Machine-learning estimates, not calculations

[ML-HSE06] Cu2O in Pn-3m, interstitial B, q = +3, cuprite: diffusion barrier = 0.92 eV
[ML-predicted r2SCAN] ZnTe in F-43m, mobile interstitial Pd in charge state 0, zinc-blende: energy barrier for diffusion (excluding formation) = 0.42 eV
[surrogate HSE06] Al2O3, Mo in interstitial configuration in charge state +3, θ-phase: migration barrier = 1.65 eV
[ML-r2SCAN] Ru, vacancy-mediated Cr_Ru (V_Ru partner), hcp: hopping barrier for long-range diffusion = 2.16 eV
[ML-HSE06] CaF2, +2 state of Ge in interstitial configuration, fluorite-type: migration energy = 1.68 eV
[ML-predicted r2SCAN] GaP in F-43m, migration of interstitial N, zinc-blende, charge -1: migration enthalpy = 1.47 eV
[ML-predicted r2SCAN] Ag, He interstitial, fcc: migration barrier = 0.12 eV
[ML-HSE06] ZrO2 in P42/nmc, interstitial Ru atom in the +3 charge state, tetragonal: energy barrier for diffusion (excluding formation) = 2.31 eV
[surrogate r2SCAN] TiN, In on the N site paired with a N vacancy, rock-salt: activation energy for migration = 3.58 eV
[surrogate HSE06] LiTaO3 in R3c, Fe_i^0, rhombohedral: migration barrier = 0.83 eV
[surrogate HSE06] AlAs in F-43m, N migration by the interstitial mechanism, zinc-blende, charge +1: activation energy for migration = 1.82 eV
[ML-r2SCAN] BeO in P63mc, interstitial Ti diffusion, wurtzite, charge +4: long-range migration barrier = 2.3 eV
[ML-r2SCAN] polar orthorhombic HfO2, N on O moving with a neighbouring V_O [-1]: migration energy = 2.75 eV
[ML-r2SCAN] SiC, -2 state of vacancy-assisted As on Si sites (with V_Si), 3C: migration barrier = 3.31 eV
[ML-estimated r2SCAN] garnet Y3Al5O12, interstitial Ru atoms, q = +2: migration barrier = 1.27 eV
[ML-predicted r2SCAN] rock-salt TaC, Pt_C-V_C pair: migration energy = 4.09 eV